ML estimates for materials that may not exist (not calculations).

## Rb$_{2}$Ti$_{4}$H$_{3}$F$_{21}$ (#2), vacancy-mediated Rb self-diffusion, ion charge: 1, path: the easiest
ML-r²SCAN on a learned potential's paths results
migration barrier: 0.95 eV

## Fe21Ga2Si6 (Fm-3m), Fe migration by the vacancy mechanism, path: the easiest
ML-r²SCAN on a learned potential's paths results
migration barrier: 0.75 eV

## Sc$_{3}$Al$_{6}$Ga$_{3}$C$_{4}$N$_{8}$ (#2), vacancy-mediated Al self-diffusion, ion charge: 2, path: the easiest
ML-r²SCAN on a learned potential's paths results
migration barrier: 1.72 eV

## Ba$_{2}$HfS$_{4}$ (#44), vacancy-mediated S self-diffusion, ion charge: -2, path: the easiest
ML-HSE06 on a learned potential's paths results
migration barrier: 0.75 eV

## Ni$_{2}$Pt$_{3}$ (#2), vacancy-mediated Pt self-diffusion, path: the easiest
ML-r²SCAN on a learned potential's paths results
migration barrier: 1.19 eV

## ZnCO$_{3}$ (#161), vacancy-mediated O self-diffusion, ion charge: -2, path: the easiest
ML-r²SCAN on a learned potential's paths results
migration barrier: 0.87 eV

## Ru$_{7}$PtO$_{16}$ (#71), vacancy-mediated O self-diffusion, path: the easiest
ML-r²SCAN on a learned potential's paths results
migration barrier: 1.73 eV

## MnMg$_{7}$ (#225), vacancy-mediated Mg self-diffusion, path: the easiest
ML-r²SCAN on a learned potential's paths results
migration barrier: 0.40 eV

## ordered In$_{0.125}$Al$_{0.875}$N (#8), vacancy-mediated Al self-diffusion, ion charge: 3, path: the easiest
ML-HSE06 on a learned potential's paths results
migration barrier: 2.26 eV

## BaF2 (P42/mnm), F migration by the vacancy mechanism, charge: -1, path: the easiest
ML-r²SCAN+U on a learned potential's paths results
migration barrier: 0.21 eV

## Ca$_{7}$W$_{4}$O$_{19}$ (#12), vacancy-mediated O self-diffusion, ion charge: -2, path: the easiest
ML-r²SCAN on a learned potential's paths results
migration barrier: 0.87 eV

## Ga$_{7}$Se$_{10}$ (#155), vacancy-mediated Ga self-diffusion, ion charge: 1, path: the easiest
ML-HSE06 on a learned potential's paths results
migration barrier: 1.06 eV